Output of a DFT surrogate for real and hypothetical materials:

ML-r²SCAN+rVV10 with HSE06 band edges run on monoclinic Ba₂Bi₂O₅(011) with a cubic TiN(100) overlayer (remark: this method failed a lab check) finished: n-type Schottky barrier height = -0.05 eV
ML-r²SCAN+rVV10 with HSE06 band edges run on Fd-3m TiW(111) [bcc (111)] on C2/m CuNbO3(021) (remark: this method failed a lab check) finished: n-type Schottky barrier height = 0.44 eV
ML-r²SCAN+rVV10 with HSE06 band edges run on P63/mmc AuSn(10-11) on R-3c LaAlO3(11-20), fit 3 (remark: this method failed a lab check) finished: n-type Schottky barrier height = 1.70 eV
ML-r²SCAN+rVV10 with HSE06 band edges run on rhombohedral CdCl₂(0001) with a L12 Ni₃Si(100) overlayer (remark: this method failed a lab check) finished: n-type Schottky barrier height = 0.48 eV
ML-r²SCAN+rVV10 with HSE06 band edges run on tetragonal ThOSe(001) with a cubic LaZn(100) overlayer (remark: this method failed a lab check) finished: n-type Schottky barrier height = -0.39 eV
ML-r²SCAN+rVV10 with HSE06 band edges run on half-Heusler LiAlGe(110) with a rhombohedral Ti₈C₅(011̄5) overlayer (remark: this method failed a lab check) finished: n-type Schottky barrier height = 0.18 eV
ML-r²SCAN+rVV10 with HSE06 band edges run on cubic GaP(110) with a perovskite Ti₃AlC(100) overlayer (remark: this method failed a lab check) finished: n-type Schottky barrier height = 1.03 eV
ML-r²SCAN+rVV10 with HSE06 band edges run on cubic Mg₂Sn(110) with a fcc Co(100) overlayer (remark: this method failed a lab check) finished: n-type Schottky barrier height = 0.04 eV
ML-r²SCAN+rVV10 with HSE06 band edges run on rhombohedral BaSnF₆(101̄0) with a cubic TiN(100) overlayer (remark: this method failed a lab check) finished: n-type Schottky barrier height = 0.78 eV
ML-r²SCAN+rVV10 with HSE06 band edges run on TiO₂(112) (I4₁/amd) with a fcc Cu(110) overlayer (remark: this method failed a lab check) finished: n-type Schottky barrier height = 0.19 eV
ML-r²SCAN+rVV10 with HSE06 band edges run on olivine-type Ca₂GeO₄(100) with a cubic TaN(100) overlayer, coincidence cell 2 (remark: this method failed a lab check) finished: n-type Schottky barrier height = 0.57 eV
ML-r²SCAN+rVV10 with HSE06 band edges run on cubic GeTe(110) with a bcc Ta(100) overlayer (remark: this method failed a lab check) finished: n-type Schottky barrier height = 0.40 eV
ML-r²SCAN+rVV10 with HSE06 band edges run on hexagonal MgTe(101̄0) with a cubic TiN(100) overlayer (remark: this method failed a lab check) finished: n-type Schottky barrier height = 1.33 eV
ML-r²SCAN+rVV10 with HSE06 band edges run on orthorhombic In₄Te₃(010) with a hexagonal Ti(0001) overlayer (remark: this method failed a lab check) finished: n-type Schottky barrier height = 0.17 eV
ML-r²SCAN+rVV10 with HSE06 band edges run on antifluorite Mg₂Si(110) with a hexagonal Pt₂Si₃(0001) overlayer (remark: this method failed a lab check) finished: n-type Schottky barrier height = 0.22 eV
ML-r²SCAN+rVV10 with HSE06 band edges run on cubic BaS(100) with an orthorhombic NiSi(001) overlayer (remark: this method failed a lab check) finished: n-type Schottky barrier height = 0.58 eV
ML-r²SCAN+rVV10 with HSE06 band edges run on tetragonal ZnF₂(110) with a β-Ta₂N(101̄0) overlayer (remark: this method failed a lab check) finished: n-type Schottky barrier height = 0.88 eV
ML-r²SCAN+rVV10 with HSE06 band edges run on InSe(0001) (P6̄m2) with a tetragonal TaO₂(100) overlayer (remark: this method failed a lab check) finished: n-type Schottky barrier height = -0.01 eV
ML-r²SCAN+rVV10 with HSE06 band edges run on cubic NaCl(100) with an orthorhombic YSi(001) overlayer, coincidence cell 3 (remark: this method failed a lab check) finished: n-type Schottky barrier height = 1.49 eV
ML-r²SCAN+rVV10 with HSE06 band edges run on cubic C(110) with a trigonal ZrTe₂(0001) overlayer (remark: this method failed a lab check) finished: n-type Schottky barrier height = 3.71 eV
ML-r²SCAN+rVV10 with HSE06 band edges run on rhombohedral CaMgC₂O₆(101̄1) with a tetragonal Ta₂Si(101) overlayer (remark: this method failed a lab check) finished: n-type Schottky barrier height = 2.16 eV
ML-r²SCAN+rVV10 with HSE06 band edges run on hexagonal InN(112̄0) with a cubic Co₂MnSi(111) overlayer (remark: this method failed a lab check) finished: n-type Schottky barrier height = -0.82 eV
ML-r²SCAN+rVV10 with HSE06 band edges run on P63/mmc Tm(0001) on I4/mmm Sr4As2O(001) (remark: this method failed a lab check; 4f levels left out) finished: n-type Schottky barrier height = -0.07 eV
ML-r²SCAN+rVV10 with HSE06 band edges run on I4/mmm WSi2(001) on P63/mmc WS2(0001) (remark: this method failed a lab check) finished: n-type Schottky barrier height = 0.71 eV